Learned estimates of DFT results for real and hypothetical materials.

crystal & functional & result \\
\hline
orthorhombic KO (110)/cubic ZnSe (110) & ML-r2SCAN+rVV10 with HSE06 band edges & valence band offset E$_{v}$(KO) − E$_{v}$(ZnSe) 0.56 eV \\
cubic GaN (100)/hexagonal InGaO$_{3}$ (11-20) & ML-r2SCAN+rVV10 with HSE06 band edges & valence band offset E$_{v}$(GaN) − E$_{v}$(InGaO$_{3}$) 1.42 eV \\
trigonal Li$_{2}$CeN$_{2}$ (0001)/hexagonal ZnO (11-20), fit 3 & ML-r2SCAN+rVV10 with HSE06 band edges & valence band offset E$_{v}$(Li$_{2}$CeN$_{2}$) − E$_{v}$(ZnO) 1.25 eV \\
Cmc21 SrBi2Ta2O9(110) on I4/mmm K2HgO2(001) & ML-r2SCAN+rVV10 with HSE06 band edges & valence band offset E$_{v}$(SrBi$_{2}$Ta$_{2}$O$_{9}$) − E$_{v}$(K$_{2}$HgO$_{2}$) -0.75 eV \\
Pnma CaH2(011) on P-4m2 Ga2AsP(100) [zincblende (110)] & ML-r2SCAN+rVV10 with HSE06 band edges & valence band offset E$_{v}$(CaH$_{2}$) − E$_{v}$(Ga$_{2}$AsP) -2.13 eV \\
cubic CsF (100)/rhombohedral NaYS$_{2}$ (10-14) & ML-r2SCAN+rVV10 with HSE06 band edges & valence band offset E$_{v}$(CsF) − E$_{v}$(NaYS$_{2}$) -3.93 eV \\
orthorhombic CaCl$_{2}$ (010)/orthorhombic Ag$_{3}$AsS$_{4}$ (010) & ML-r2SCAN+rVV10 with HSE06 band edges & valence band offset E$_{v}$(CaCl$_{2}$) − E$_{v}$(Ag$_{3}$AsS$_{4}$) -2.09 eV \\
rhombohedral CdCN$_{2}$ (11-20)/orthorhombic Ag$_{2}$SeO$_{4}$ (011) & ML-r2SCAN+rVV10 with HSE06 band edges & valence band offset E$_{v}$(CdCN$_{2}$) − E$_{v}$(Ag$_{2}$SeO$_{4}$) 0.71 eV \\
rhombohedral CuRhO$_{2}$ (10-11)/chalcopyrite AgGaTe$_{2}$ (103), fit 2 & ML-r2SCAN+rVV10 with HSE06 band edges & valence band offset E$_{v}$(CuRhO$_{2}$) − E$_{v}$(AgGaTe$_{2}$) -0.80 eV \\
marcasite-type OsSb$_{2}$ (110)/monoclinic ZrS$_{3}$ (001) & ML-r2SCAN+rVV10 with HSE06 band edges & valence band offset E$_{v}$(OsSb$_{2}$) − E$_{v}$(ZrS$_{3}$) 0.89 eV \\
Fm-3m CaF2(111) on Fd-3m Ge(100) & ML-r2SCAN+rVV10 with HSE06 band edges & valence band offset E$_{v}$(CaF$_{2}$) − E$_{v}$(Ge) -5.88 eV \\
cubic BaTe (100)/rhombohedral Ca$_{2}$PI (10-11) & ML-r2SCAN+rVV10 with HSE06 band edges & valence band offset E$_{v}$(BaTe) − E$_{v}$(Ca$_{2}$PI) -0.24 eV \\
cubic CuBr (100)/tetragonal SrS$_{2}$ (100) & ML-r2SCAN+rVV10 with HSE06 band edges & valence band offset E$_{v}$(CuBr) − E$_{v}$(SrS$_{2}$) -0.27 eV \\
tetragonal SrMoO$_{4}$ (101)/cubic Sc$_{4}$C$_{3}$ (110), fit 2 & ML-r2SCAN+rVV10 with HSE06 band edges & valence band offset E$_{v}$(SrMoO$_{4}$) − E$_{v}$(Sc$_{4}$C$_{3}$) -5.06 eV \\
Pnma Sr2Ge(001) on F-43m InP(100), fit 2 & ML-r2SCAN+rVV10 with HSE06 band edges & valence band offset E$_{v}$(Sr$_{2}$Ge) − E$_{v}$(InP) 0.81 eV \\
F-43m YNiSb(100) on Pnma Sr3SiO(001), fit 2 & ML-r2SCAN+rVV10 with HSE06 band edges & valence band offset E$_{v}$(YNiSb) − E$_{v}$(Sr$_{3}$SiO) -0.25 eV \\
orthorhombic GeS (001)/cubic perovskite SrMnO$_{3}$ (100) & ML-r2SCAN+rVV10 with HSE06 band edges & valence band offset E$_{v}$(GeS) − E$_{v}$(SrMnO$_{3}$) 1.17 eV \\
cubic BeS (110)/hexagonal K$_{3}$P (10-10) & ML-r2SCAN+rVV10 with HSE06 band edges & valence band offset E$_{v}$(BeS) − E$_{v}$(K$_{3}$P) -3.45 eV \\
cubic GaN (111)B/cubic SnTe (110), fit 2 & ML-r2SCAN+rVV10 with HSE06 band edges & valence band offset E$_{v}$(GaN) − E$_{v}$(SnTe) -2.23 eV \\
tetragonal MgF$_{2}$ (100)/orthorhombic ScAlN$_{2}$ (110) [wurtzite (10-10)] & ML-r2SCAN+rVV10 with HSE06 band edges & valence band offset E$_{v}$(MgF$_{2}$) − E$_{v}$(ScAlN$_{2}$) -4.87 eV \\
Fm-3m CeO2(111) on I-42d CuGaSe2(101), fit 2 & ML-r2SCAN+rVV10 with HSE06 band edges & valence band offset E$_{v}$(CeO$_{2}$) − E$_{v}$(CuGaSe$_{2}$) -2.16 eV \\
tetragonal LaOBr (001)/rutile-type CoF$_{2}$ (110) & ML-r2SCAN+rVV10 with HSE06 band edges & valence band offset E$_{v}$(LaOBr) − E$_{v}$(CoF$_{2}$) -0.01 eV \\
rhombohedral RbLuSe$_{2}$ (0001)/tetragonal Bi$_{2}$O$_{2}$Te (112) & ML-r2SCAN+rVV10 with HSE06 band edges & valence band offset E$_{v}$(RbLuSe$_{2}$) − E$_{v}$(Bi$_{2}$O$_{2}$Te) 0.72 eV \\
cubic perovskite KMgH$_{3}$ (110)/rhombohedral Bi$_{2}$Te$_{3}$ (0001) & ML-r2SCAN+rVV10 with HSE06 band edges & valence band offset E$_{v}$(KMgH$_{3}$) − E$_{v}$(Bi$_{2}$Te$_{3}$) -0.80 eV \\
trigonal BaMg$_{2}$Sb$_{2}$ (0001)/cubic ZnGa$_{2}$O$_{4}$ (111) & ML-r2SCAN+rVV10 with HSE06 band edges & valence band offset E$_{v}$(BaMg$_{2}$Sb$_{2}$) − E$_{v}$(ZnGa$_{2}$O$_{4}$) 3.68 eV \\
cubic PbTiO$_{3}$ (100)/tetragonal CuInS$_{2}$ (110), fit 2 & ML-r2SCAN+rVV10 with HSE06 band edges & valence band offset E$_{v}$(PbTiO$_{3}$) − E$_{v}$(CuInS$_{2}$) -1.34 eV \\
scheelite-type CaZnF$_{4}$ (112)/hexagonal BN (0001) & ML-r2SCAN+rVV10 with HSE06 band edges & valence band offset E$_{v}$(CaZnF$_{4}$) − E$_{v}$(BN) -3.58 eV \\
monoclinic SrNb$_{2}$O$_{6}$ (101)/tetragonal Sr$_{4}$P$_{2}$O (001) & ML-r2SCAN+rVV10 with HSE06 band edges & valence band offset E$_{v}$(SrNb$_{2}$O$_{6}$) − E$_{v}$(Sr$_{4}$P$_{2}$O) -3.60 eV \\
orthorhombic Bi$_{2}$SiO$_{5}$ (100)/cubic GaP (110), fit 2 & ML-r2SCAN+rVV10 with HSE06 band edges & valence band offset E$_{v}$(Bi$_{2}$SiO$_{5}$) − E$_{v}$(GaP) -2.26 eV \\
monoclinic ScAl$_{3}$N$_{4}$ (010) [wurtzite (11-20)]/polar orthorhombic ZrO$_{2}$ (100) & ML-r2SCAN+rVV10 with HSE06 band edges & valence band offset E$_{v}$(ScAl$_{3}$N$_{4}$) − E$_{v}$(ZrO$_{2}$) 1.21 eV \\
cubic perovskite RbCaF$_{3}$ (110)/tetragonal ZnGeP$_{2}$ (110) & ML-r2SCAN+rVV10 with HSE06 band edges & valence band offset E$_{v}$(RbCaF$_{3}$) − E$_{v}$(ZnGeP$_{2}$) -5.48 eV \\
monoclinic BiVO$_{4}$ (010)/monoclinic V$_{2}$O$_{5}$ (001) & ML-r2SCAN+rVV10 with HSE06 band edges & valence band offset E$_{v}$(BiVO$_{4}$) − E$_{v}$(V$_{2}$O$_{5}$) 1.84 eV \\